# Values estimated by a neural network for materials that may not exist (not simulated directly)

O15Si3Ta3Y [No. 12] by ML-DFT (r2SCAN) -> F_vib including zero-point energy at 600 K -14 meV atom⁻¹